A fitted model's guesses for real and hypothetical materials (not first-principles results).

| formula | functional | remark | modulus of elasticity in tension [GPa] |
|---|---|---|---|
| amorphous Ir58Al42 oxide | ML-r2SCAN+rVV10 | a learned potential made the glass | 109 |
| melt-quenched amorphous Ge29Sb27Te44 | ML-r2SCAN+rVV10 | a learned potential made the glass | 27.6 |